{"formula": "TiB₅Hg₂", "sg": "P4/mmm", "xc": "ML-PBEsol", "shear modulus [GPa]": 51}
{"formula": "C₁₈H₂₀CdN₆O₈", "sg": "P1̄", "xc": "ML-r²SCAN+rVV10", "hole mass [m_e]": 12.5}
{"formula": "amorphous Ni79Ta15Ba6 oxide", "xc": "ML-r²SCAN+rVV10", "remark": "a learned potential made the glass", "formation energy [eV/atom]": -1.97}
{"formula": "Tb8Ge8PdPt7", "sg": "R3", "case": "(11-20) surface", "xc": "ML-PBEsol", "surface energy [J/m²]": 1.42}
{"formula": "Be₂Zn₆HgS₉", "sg": "P4̄n2", "xc": "ML-r2SCAN", "bulk modulus [GPa]": 80}
{"formula": "(001) Na₂CdZnBr₄ surface", "sg": "P2₁/m", "xc": "ML-r2SCAN", "surface energy [J/m²]": 0.09}
{"formula": "NaCa2(SO3)2(OH)·H2O", "sg": "P-1", "xc": "ML-r²SCAN+rVV10", "remark": "without LO-TO splitting", "highest zone-center phonon [cm⁻¹]": 3603}
{"formula": "ScRuSn", "sg": "P4/nmm", "xc": "ML-r2SCAN", "predicted band gap [eV]": 0.00}
{"formula": "Pd₇Co", "sg": "Im3̄m", "xc": "ML-PBEsol", "phonon-limited resistivity at 300 K [μΩ cm]": 6.4}
{"formula": "MgZr₇Ge₄Pt₄", "sg": "P4/mmm", "xc": "ML-r2SCAN", "predicted band gap [eV]": 0.00}
{"formula": "PdSn4 on CdSe(10-10)", "xc": "ML-r2SCAN", "interface energy [J/m²]": 0.45}
{"formula": "Te3MoW2O15", "sg": "R-3", "xc": "ML-r2SCAN", "bulk modulus [GPa]": 37.7}
{"formula": "VNi5", "sg": "P2/m", "case": "(10-1) surface", "xc": "ML-r2SCAN", "work function [eV]": 4.61}
{"formula": "rubidium calcium bromide (RbCaBr₃)", "sg": "Pnma", "case": "(101) surface, from the bulk band edges", "xc": "ML-HSE06", "ionization energy [eV]": 7.50}
{"formula": "junction between Al₀.₅Ga₀.₅As and Si₀.₇₁₈₇₅Ge₀.₂₈₁₂₅ (substrate: Ge(110))", "xc": "ML-HSE06 + spin-orbit coupling", "remark": "this method failed a lab check", "hole barrier from the first layer into the second [eV]": -0.39}
{"formula": "Ca₂Sn₁₂Os₉O₄₄", "sg": "Pnnm", "xc": "ML-r²SCAN+U", "bulk modulus [GPa]": 208}